These calculated values have been blurred a little, so none is exact

formula, space group, system, theory, "complex binding energy (Fermi level at the valence band maximum, positive means attraction) [eV]"
θ-Al2O3, C2/m, Mg-Si pair (Mg(Al)–Si(Al)), approximate hybrid DFT (HSE06), -0.19